In place of calculations or measurements, all entries below give a machine-learned model's estimate of what the named method would yield. Some random noise has been added.

Question: For the Mn_Si-Bi_N associate in beta-trisilicon tetranitride, what is the Eb for neutral pair from neutral constituents (positive if bound) in surrogate HSE? Answer: 2.44 eV.
For the binding energy (positive if they attract) (between neutral defects) of In on Sc's site next to Sb on O's site in cubic Sc2O3 (Ia-3), surrogate HSE yields 0.2 eV.
As for vanadium on Ge's site next to interstitial Zn in zinc-blende SiGe (F-43m, an ordered alloy), the binding energy (positive if they attract) (between neutral defects) with surrogate HSE comes out at 1.2 eV.
Entry for substitutional Al at the buried interface of Ca-covered Ge (001) (remark: an idealized interface): surrogate r²SCAN segregation energy per atom (most stable interface position minus a position inside the semiconductor) = -0.8 eV.
The relaxed work of separation (impurity left on the energetically preferred surface) obtained with surrogate r²SCAN for the In (101)/Ta-terminated tungsten carbide-type TaN (0001) junction incorporating 9.0 atoms/nm² of H (remark: not checked against measurements) is about 1.6 J m-2.
Using surrogate r²SCAN, we find that the work of adhesion (energy per area to part the interface into relaxed surfaces, leaving the impurity where the energy is lower) for Mo (110) on CoSi (110) with 0.42 ML of C trapped beneath the film (remark: not checked against measurements) is 3.0 J m-2.
For interstitial W in the interfacial region of Sc₅Si₃ (Mn5Si3 type)/SiGe (001) (remark: an idealized interface), the dopant segregation energy (positive if the dopant prefers the semiconductor interior to every interface site) expected from surrogate r²SCAN is about -2.00 eV.
Checked the surrogate HSE association energy for neutral pair from neutral constituents (> 0 is attractive) for a pair made of Re on a lattice site and Mn on a lattice site in α-Ge and got 2.08 eV.
Evaluating the relaxed adhesion energy (work per area to split the interface, minimized over which surface keeps the impurity) for In (101) on La₂SiO₅ (1̄01) with Cr at 0.57 monolayer coverage where the two meet (remark: this method failed a lab check: a work of adhesion's change between two substrates) with surrogate r2SCAN+rVV10 gives about 1.1 J m-2.
Checked the surrogate HSE binding energy (positive if they attract) (between neutral defects) for a nearest-neighbor Fe_i–C_Si pair in zinc-blende Si0.5Ge0.5 (F-43m, atomically ordered alloy) and got 0.8 eV.
